Estimates, from a fitted model

For each compound: ML-estimated room-temperature thermal conductivity [W/(m K)]; ML-estimated highest optical phonon frequency [cm⁻¹]
GdCu2Br3O7 | 1.68 784
MnBiSBr2 | 0.76 301
Ca2YbSb2 | 1.79 191
LiFe2H3S2O8 | 2.10 2268
Sr0.32Bi1.68Ru2O6.94 | 2.35 675
Sb3Te4Cl | 0.85 179
Cu3SiS4 | 2.67 493
CuBi1.2Sn0.8S4 | 0.73 333
GaGeTe3 | 1.04 300
CeOBiSe2 | 0.82 369
Sr2C | 3.31 359
Sr2Fe0.2Ni0.8TeO6 | 2.87 755
C0.5Ru0.5 | 73 585
Mg2Ge0.19Si0.81 | 4.15 286
cubic Mg2Ge0.32Si0.68 (No. 225) | 3.89 284
Rb2HgS2 | 0.87 334
VTe3 | 5.4 270
TiCO4 | 5.4 1601
K12Sn5Se16 | 0.85 252
CuAg2F4 | 0.96 500
LiY(TeO4)2 | 3.19 812
YSbCu | 4.59 196
Ge0.7Si0.3O2 | 8.9 1057
RbLiI2 | 0.75 204
LiY0.57Lu0.43F4 | 4.22 487
orthorhombic RuClF8 (No. 54) | 1.33 855
NaInS2O6 | 1.98 1107
Gd4Cr3BrO10 | 2.37 724
NbCoSb | 10.4 252
Ca3MoAs4 | 2.08 324
Nb7GeTe8 | 1.56 274
RbGeSbS4 | 0.86 424